# Values estimated by a neural network for known or invented materials (not first-principles results)

[ML-r²SCAN+rVV10] bilayer HfCl3 (remark: this method failed a lab check): work of adhesion = 0.199 J/m2
[ML-DFT (r2SCAN)] WIr on top of GaSb(100): interfacial energy = 1.08 J/m2
[ML-DFT (r2SCAN)] Ga3Al on amorphous SiO2 (remark: a learned potential made the glass; this method failed a lab check): effective work function (EWF) = 4.11 eV
[ML-r²SCAN with HSE06 band edges] Y(IO3)3 (P21/c), interstitial O (remark: further charges may be stable): transition level ε(0/+) measured from the VBM = 1.47 eV
[ML-r²SCAN+rVV10 on a learned potential's paths] trigonal Cu2AlGaTe4 (P-3, trigonal), copper interstitial migration, ion charge: 1, path: the easiest: barrier height for migration = 0.14 eV
[ML-r²SCAN+rVV10] a-Sn29.7Zn1.7Si1.4In1.4O65.9 (remark: a learned potential made the glass): density = 6.39 g cm⁻³
[ML-RPBE] orthorhombic Na3PO4 (Pmn2_1, orthorhombic), (110)-oriented surface: H adsorption energy (RPBE) = 1.22 eV
[ML-DFT (r2SCAN)] Sr5Ni2Ge3 (Cmcm), Ge and Ni on each other's sites, charge: 0: antisite pair formation energy (nearby sites) = 1.28 eV
[ML-r²SCAN+U] monoclinic CrTaO4 (P2/m, monoclinic): E_f = -2.83 eV per atom
[ML-r²SCAN+rVV10] monolayer PtSe2 on Pt3Sn(111): unrelaxed work of adhesion = 1.20 J/m2
[ML-DFT (r2SCAN)] nickel-cobalt-phosphorus amorphous alloy (64 at.% Ni, 3 at.% Co and 33 at.% P) (remark: a learned potential made the glass): density = 7.25 g cm⁻³
[ML-DFT (r2SCAN)] triclinic CuAl3O6 (P-1, triclinic), neutral oxygen monovacancy, oxygen chemical potential at its upper limit: formation energy = 2.09 eV
[ML-DFT (r2SCAN)] tetragonal K2Ca3Al2Cd2P6 (P4_122, tetragonal): shear modulus = 29.6 GPa
[an ML model of the study of adsorption in HSE06 (starting from r²SCAN+rVV10's structures)] orthorhombic Ba3In4AgAu (Cmmm, orthorhombic), (010)-oriented surface: E_ads of COOH (HSE06) = -1.22 eV
[ML-DFT (r2SCAN)] trigonal GaSi2 (P-3m1, trigonal), Ga–Si antisite pair, charge: 0: antisite pair formation energy (nearby sites) = 0.06 eV
[ML-DFT (r2SCAN)] crystalline Tc3Y electrode on a-ZrO2 (remark: a learned potential made the glass; this method failed a lab check): effective work function (EWF) = 3.65 eV